crystal, symmetry, system, method, result
Bi(0001) on CaO(001) (rock salt structure), -, -, ML-r²SCAN+rVV10 with HSE06 band edges, electron barrier 3.65 eV
YbMnSiO5, "P-1, No. 2", (001) facet, ML-DFT-r2SCAN, surface energy 0.94 J/m2
Re, "P6_3/mmc, No. 194", dilute Cu dopant, ML-DFT-r2SCAN, heat of solution from its element 0.74 eV
HgTi2O5, "P-1, No. 2", -, ML-DFT-r2SCAN, hole mass 2.87 m_e